Ga3Al2Li3Ge8 (space group P4/mmm, no. 123); ML-r2SCAN meta-GGA; specific isochoric heat capacity cv at T = 298 K: 0.421 J g⁻¹ K⁻¹
Pt2RhNi (space group Cmmm, no. 65); ML-r2SCAN meta-GGA; formation enthalpy with spin-orbit coupling: -0.09 eV/atom